ML estimates for real and hypothetical materials

Calculations on Y<sub>3</sub>Fe<sub>5</sub>Al<sub>19</sub> (space group Cmcm, no. 63) with ML-r2SCAN yield a maximum plasma frequency of 1.8 eV.

Calculations on Mg<sub>12</sub>Zn<sub>5</sub>In<sub>9</sub>Rh<sub>9</sub> (space group P6/m, no. 175) with ML-r2SCAN yield a maximum plasma frequency of 4.2 eV.

With ML-r2SCAN, we obtain for WMoCo6 (space group Pmm2) a maximum plasma frequency of 3.0 eV.

With ML-r2SCAN, we obtain for Ba6Be10Cu3Si6Sn9 (space group Pmm2) a maximum plasma frequency of 3.9 eV.

With ML-r2SCAN, we obtain for Sc<sub>8</sub>FeAl<sub>2</sub> (space group C2/m, no. 12) a maximum plasma frequency of 1.9 eV.

Calculations on Ca<sub>2</sub>Ni<sub>4</sub>Ga<sub>3</sub>Au (space group C2/m, no. 12) with ML-r2SCAN yield a maximum plasma frequency of 4.5 eV.

With ML-r2SCAN, we obtain for CaLaNi<sub>10</sub> (space group Pmmm, no. 47) a maximum plasma frequency of 4.2 eV.

Calculations on CuAu2Bi2Sb2 (space group C2/m) with ML-r2SCAN+rVV10 yield a maximum plasma frequency of 6.5 eV.

With ML-r2SCAN, we obtain for Sr<sub>4</sub>AlSnTe<sub>32</sub> (space group I-4, no. 82) a maximum plasma frequency of 1.8 eV.

With ML-r2SCAN, we obtain for Ca<sub>3</sub>Cu<sub>3</sub>Al<sub>8</sub> (space group C2/m, no. 12) a maximum plasma frequency of 4.7 eV.

Calculations on Ba<sub>4</sub>Bi<sub>5</sub>Sb<sub>2</sub> (space group P2/m, no. 10) with ML-r2SCAN+rVV10 yield a maximum plasma frequency of 4.1 eV.

With ML-r2SCAN, we obtain for BaMgAgO (space group R3m, no. 160) a maximum plasma frequency of 4.2 eV.